# Approximate values from a learned model

| Crystal | Functional | Remark | Result |
|---|---|---|---|
| a-Tm0.7Ta0.3O2.15/GaN gate stack | ML-r2SCAN with hybrid band edges | a learned potential made the glass; this method failed a lab check; 4f levels left out | conduction band offset Ec(Tm0.7Ta0.3O2.15) − Ec(GaN) 1.7 eV |
| a-Ti0.6La0.4O1.1N0.47/SiGe3 gate stack | ML-r2SCAN with hybrid band edges | a learned potential made the glass; this method failed a lab check | conduction band offset Ec(Ti0.6La0.4O1.1N0.47) − Ec(SiGe3) 1.2 eV |
| amorphous Hf0.6B0.4O1.8 on GaN | ML-r2SCAN with hybrid band edges | a learned potential made the glass; this method failed a lab check | conduction band offset Ec(Hf0.6B0.4O1.8) − Ec(GaN) 2.6 eV |
| a-Al0.6Si0.4O1.24N0.31/4H-SiC gate stack | ML-r2SCAN with hybrid band edges | a learned potential made the glass; this method failed a lab check | conduction band offset Ec(Al0.6Si0.4O1.24N0.31) − Ec(4H-SiC) 1.4 eV |
| a-La0.7Sc0.3O0.91N0.39/4H-SiC gate stack | ML-r2SCAN with hybrid band edges | a learned potential made the glass; this method failed a lab check | conduction band offset Ec(La0.7Sc0.3O0.91N0.39) − Ec(4H-SiC) -0.2 eV |
| amorphous Nb0.8Ti0.2O2.06N0.23 on monolayer WS2 | ML-r2SCAN with hybrid band edges | a learned potential made the glass; this method failed a lab check | conduction band offset Ec(Nb0.8Ti0.2O2.06N0.23) − Ec(WS2) -0.2 eV |
| a-LuO0.33N0.78/4H-SiC gate stack | ML-r2SCAN with hybrid band edges | a learned potential made the glass; this method failed a lab check | conduction band offset Ec(Lu1O0.33N0.78) − Ec(4H-SiC) -0.6 eV |
| a-Lu0.7Si0.3ON0.43/Si gate stack | ML-r2SCAN with hybrid band edges | a learned potential made the glass; this method failed a lab check | conduction band offset Ec(Lu0.7Si0.3O1N0.43) − Ec(Si) 1.7 eV |
| a-Ge0.7Zr0.3O2/single-layer WSe2 gate stack | ML-r2SCAN with hybrid band edges | a learned potential made the glass; this method failed a lab check | conduction band offset Ec(Ge0.7Zr0.3O2) − Ec(WSe2) 0.3 eV |
| a-Sc0.9Be0.1O1.45/GaN gate stack | ML-r2SCAN with hybrid band edges | a learned potential made the glass; this method failed a lab check | conduction band offset Ec(Sc0.9Be0.1O1.45) − Ec(GaN) 1.8 eV |
| a-Al0.8Pr0.2O1.5/GaN gate stack | ML-r2SCAN with hybrid band edges | a learned potential made the glass; this method failed a lab check; 4f levels left out | conduction band offset Ec(Al0.8Pr0.2O1.5) − Ec(GaN) 2.3 eV |
| amorphous B0.7Ti0.3O1.65 on monolayer WSe2 | ML-r2SCAN with hybrid band edges | a learned potential made the glass; this method failed a lab check | conduction band offset Ec(B0.7Ti0.3O1.65) − Ec(WSe2) 0.5 eV |